Surrogate-model predictions

Immm Ti3B4(001) on P42/mnm TiO2(110) | surrogate r2SCAN+rVV10 (remark: this method failed a lab check: work of separation) | work of separation per unit area: 3.11 J/m2
Ni(001) bonded to ReB2(10−10) (rhenium diboride structure) | surrogate r2SCAN+rVV10 (remark: this method has passed no lab check, and failed one on pairs that react) | interface separation energy: 5.19 J/m2